a-Zr38Si62 (density 2.199 g/cm³) by ML-r2SCAN (remark: a learned potential made the glass) → static dielectric constant 18.1
amorphous 77.6ZrO2·20.4TiO2·2Bi2O3 by ML-r2SCAN (remark: a learned potential made the glass) → static dielectric constant 25.0